Values estimated by a neural network for possibly hypothetical materials (not simulated directly)

ML-r2SCAN with HSE06's shift gives amorphous La77Al14Hf9 oxide (remark: a learned potential made the glass; this method failed a lab check) a predicted Tauc gap energy ET of 5.15 eV.
ML-DFT-r2SCAN predicts that HfTaSi2As2 [P4mm] has a formation energy per atom of -0.65 eV/atom.
ML-r2SCAN+rVV10 with HSE06 band edges predicts that a Ba-on-Se antisite in BaSe2S [Cc] (remark: further charges may be stable) has an ε(+1/0) − Ev of 0.80 eV.
ML-DFT-r2SCAN predicts that CsSe3ON3 [P2_1/c] has a G of 5.5 GPa.
ML-r2SCAN, with HSE06's ε∞ predicts that CuWO4 [P-1] has a total (electronic + ionic) dielectric constant of 12.0.
ML-HSE06 + spin-orbit coupling predicts that the junction between GaAs1−xSbx (x = 0.875) and AlxGa1−xSb (x = 0.875), coherently strained to (001)-oriented GaSb (remark: this method failed a lab check) has a ΔEc (Al0.875Ga0.125Sb relative to GaAs0.125Sb0.875) of 0.61 eV.
ML-r2SCAN+rVV10 gives amorphous Mo47Si35Sc18 oxide (remark: a learned potential made the glass) a ΔE_form of -2.73 eV/atom.
ML-r2SCAN+rVV10 with HSE06 band edges gives Eu replacing In in InP [P6_3mc] (remark: further charges may be stable) an ε(0/-1) − Ev of 0.74 eV.